CaRu2As2 in I4/mmm, (001) face by ML-RPBE => RPBE adsorption energy of OH -0.94 eV
Sr3CaMnVZnO9 in C2/m by ML-r2SCAN meta-GGA => shear modulus of elasticity 69 GPa